ML estimates (not calculations)

With ML-r2SCAN, we obtain for a Pt5Ga3/InGaAs2(001) Schottky contact an interface energy of 0.6 J/m².